Estimates, from a fitted model

# ML-estimated fundamental band gap [electronvolts]; ML-estimated static permittivity; ML-estimated volume per atom [Å³]
BaAgSbSe₃: 1.57, 20.5, 28.3
Mn₀.₁TeSn₀.₉: 0.27, 105, 30.8
Co₀.₇Ni₀.₃TiO₃: 2.20, 20.5, 10.34
W₀.₉Mo₀.₁SSe: 1.81, 12.2, 18.91
Ga₆LiSi: 0.94, 25.0, 18.77
ZrGeRu₂: 0.25, 43.3, 14.91
K₃LuSe₃ (P2₁/c): 2.62, 8.2, 32.5
K₆Ta₃FeAg₃S₁₃: 1.94, 8.7, 26.0
Mg3Sc0.04Sb1.98Te0.02: 0.87, 27.5, 26.2
CuCd₂BiSe₄ (F4̄3m): 0.91, 26.5, 25.6
Fe3Hg2Cl10: 3.17, 6.5, 24.4
Cs2AgBiBr1.21I4.79: 1.99, 12.7, 41.9
Sr5B3HO9: 5.68, 9.8, 13.33
Mg₂HgN₂: 1.64, 12.1, 13.63
NiCON: 2.71, 7.0, 11.09
Al₂Te₁.₂S₁.₈: 3.17, 7.9, 26.0
Cs2Na2SiO4: 5.03, 9.3, 17.32
LaBe₂AgS₄: 2.70, 13.8, 18.68
Ta₂CoBi₂O₉ (Cmc2₁): 2.66, 50, 12.86
RbC3P2S10: 3.09, 6.6, 23.4
MgPb₃Sb₂O₉: 3.30, 47.2, 13.38
CuSbPbS₁.₉₇Se₁.₀₃: 1.07, 36.7, 23.8
SrGaNi₂N₃: 0.77, 16.3, 13.27
Ca₂Sb₀.₂As₀.₈N₃: 2.97, 14.2, 14.10
CoHg₂InSe₄ (F4̄3m): 0.86, 19.8, 25.9
Pr₂.₅Nd₀.₅BS₃O₃: 2.59, 18.2, 17.75
K₂NaTmCl₆: 6.70, 6.8, 28.1
InCuAsSe₄: 1.22, 14.0, 25.0
GeAgCoS4: 1.70, 10.2, 19.82
Cu₀.₆₅₂₈Tl₀.₀₂₇₂Ga₀.₆₄Ge₀.₃₅S₂: 2.35, 9.9, 19.90
Hg₃InS₄F: 2.17, 19.8, 22.3
Ag₂SnSeS₂: 1.34, 10.9, 24.9